ML estimates for known or invented materials (not simulated directly).

1. Li5ZrTi4Pt5Rh (space group P-3m1, trigonal): ML-r²SCAN small-sphere absorption in water over the 700–1350 nm range 4.70 μm²/μm³
2. BaCo2AsP (space group I4mm, tetragonal): ML-r²SCAN Im ε_inter at ħω = 1.25 eV 14.6